ML estimates for real and hypothetical materials:

With an ML model of the study of a defect (r²SCAN, against HSE06's band edges), we obtain for Mg on the Ga site in GaIn₇O₁₂ [R-3] (remark: further charges may be stable) a ΔEf of the defect at midgap under optimal growth conditions for its formation of 1.56 eV.
Calculations on C on the Bi site in bismuth oxytelluride [I4/mmm] with an ML model of the study of a defect (r²SCAN, against HSE06's band edges) (remark: further charges may be stable) yield a ΔEf of the defect at midgap under optimal growth conditions for its formation of 3.40 eV.
With ML-r²SCAN+rVV10 with HSE06 band edges, we obtain for La on Hf's site in Hf2TeS6 [C2/m] (in the growth that favours it most) (remark: further charges may be stable) a defect formation energy at mid-gap of 1.24 eV.
With ML-r²SCAN with HSE06 band edges, we obtain for the S vacancy in PbAl₂S₄ [I422] (in the growth limit that most favours this defect) (remark: further charges may be stable) a defect formation energy at mid-gap of 1.66 eV.